Calculated results with some random noise added

Calculations on a complex of one H atom in an interstitial position and a single Hf vacancy at nearest-neighbour separation in HfO2 [Pca21] with approximate HSE06 (remark: v_Hf(-4) may not be converged; v_Hf can rearrange into a lower defect) yield an energy released by the reaction v_Hf(-4) + H_i(+1) → v_Hf–H_i(-3) of 2.84 eV.

Calculations on the Sn interstitial in charge state +2 in BN [P63/mmc] (hexagonal) with approximate HSE06 yield a kinetic barrier to long-range diffusion (within the (0 0 1) plane) of 0.42 eV.

With approximate HSE06, we obtain for a F atom at an interstitial site beside a B_Si substitution in 4H-SiC (remark: B_Si–F_i can rearrange into a lower defect) a binding energy, neutral complex from neutral partners of 3.56 eV.

With approximate HSE06, we obtain for Sb on Sn's site next to Zn on Sn's site in rutile SnO2 a (0/-1) level measured from the valence band maximum of 0.52 eV.

With approximate r2SCAN, we obtain for vacancy-mediated Zn_Ga (V_Ga partner) carrying total charge -4 in Ga2O3 (β-phase) (remark: The guest and the vacancy have formal charges of one sign, so they may repel, and be kept together only by the definition) a migration barrier (along [0 0 1]) of 1.76 eV.

With approximate HSE06, we obtain for substitutional Hf on the Si sublattice beside an Al_Si substitution in β-Si3N4 a binding energy when E_F lies at mid-gap of -0.04 eV.

With approximate r2SCAN, we obtain for vacancy-mediated Mg_Al (V_Al partner) with charge -4 in Al2O3 [C2/m] (θ-phase) a migration barrier (along [0 1 0]) of 2.54 eV.

With approximate HSE06, we obtain for the 1NN complex of Ca substituting for Zr with a vacancy left by a missing O atom in monoclinic ZrO2 [P21/c] a 0/-1 thermodynamic level (from VBM) of 4.11 eV.

With approximate HSE06, we obtain for Mg in place of one Al atom paired with Zn at an Al site in wurtzite AlN a +1/0 ionization level above the VBM of 0.35 eV.

Calculations on the Al_Ge-Al_Ge pair in Ge-I with approximate HSE06 yield a defect-pair binding energy for Al_Ge(-1) + Al_Ge(-1) + h⁺ → Al_Ge–Al_Ge(-1) of -0.62 eV.

With approximate HSE06, we obtain for Ge on the Y site in bixbyite Y2O3 (remark: some electrons of Ge_Y(-2) may be the host's own; some electrons of Ge_Y(-3) may be the host's own) a -2/-3 level, VBM-referenced of 5.37 eV.

Calculations on an extra, interstitial N atom beside As at a N site in wurtzite GaN with approximate HSE06 yield a transition level above valence band (+1/0) of 2.15 eV.

With approximate HSE06, we obtain for La on Hf's site next to Ti on Hf's site in Hf0.5Zr0.5O2 in hafnia's polar orthorhombic form, with Hf and Zr in alternate (001) planes a complex binding energy for total charge -3 of 0.22 eV.

With approximate HSE06, we obtain for a B atom occupying a Ga site next to Zn substituting for Ga in zinc-blende GaAs a binding energy at E_F = the valence band's top of -0.17 eV.

Calculations on In substituting for Zn and a single Sn atom replacing Zn on neighbouring sites in wurtzite ZnO with approximate HSE06 yield a transition level above valence band (+3/+2) of 1.88 eV.

Calculations on interstitially diffusing O, q = 0 in YF3 [Pnma] (orthorhombic) with approximate HSE06 yield a migration barrier (in all three dimensions) of 1.19 eV.